Estimated by a model fitted to DFT

{"formula": "θ-Al2O3", "case": "Co_i-K_i complex", "xc": "estimated HSE06", "remark": "shallow levels aren't counted", "+3/+2 level relative to the VBM [eV]": 1.87}
{"formula": "monoclinic HfO2", "case": "V_Hf defect with substitutional Ag on the Hf site as its nearest neighbour", "xc": "ML-estimated HSE06", "remark": "shallow levels aren't counted", "transition level above valence band (-3/-4) [eV]": 2.53}
{"formula": "4H-SiC", "case": "nearest-neighbor pair of an extra, interstitial manganese atom and titanium in place of one silicon atom", "xc": "ML-estimated HSE06", "remark": "shallow levels aren't counted", "transition level above valence band (+3/+2) [eV]": 0.14}
{"formula": "β-Ga2O3", "sg": "C2/m", "case": "extra Na atom between lattice sites as a nearest neighbour of an extra Cl atom between lattice sites", "xc": "estimated HSE06", "remark": "shallow levels aren't counted", "transition level above valence band (+1/0) [eV]": 3.14}